Estimates, from a fitted model

For each compound: ML-estimated Poisson's ratio; ML-estimated highest phonon frequency [cm^-1]; ML-estimated linear thermal expansion coefficient [ppm/K]; ML-estimated thermal conductivity [W m⁻¹ K⁻¹]
Ca11Si2AsN9 | 0.27 890 12.6 2.44
DyAg2Br2Cl3 | 0.36 250 24.8 0.432